Estimated by a model fitted to DFT

We ran surrogate HSE06 on an extra, interstitial Co atom beside a vacancy on the O site in monoclinic HfO2 (remark: shallow levels aren't counted) and found that its distance of the +5/+4 level below the conduction band is 4.81 eV. When a nearest-neighbor pair of a Fe interstitial and a Mo atom occupying an Al site in θ-Al2O3 in C2/m is calculated with estimated HSE06 (remark: shallow levels aren't counted), the energy of the +5/+4 transition below the conduction band bottom is 6.33 eV.